Estimates, from a fitted model

For each compound: ML-estimated energy gap [electron volts]; ML-estimated heat of formation [eV/atom]; ML-estimated volume per atom [Å³]
Fe2Mo3O12 is 2.2 -1.86 15.69
CaHgO2 (space group C2/m) is 3.6 -1.95 16.65
AlAgGeSe4 is 2.2 -0.57 24.6
ErAsS4 (space group I4_1/acd) is 2.3 -1.00 23.0
KTi2Au0.75Bi0.25O6 is 2.4 -2.47 12.83
BaTb0.9Eu0.1O3 is 3.2 -3.41 16.14
RbPrZnSe3 is 2.5 -1.60 29.7
Gd2ZnS4 is 2.9 -1.94 23.2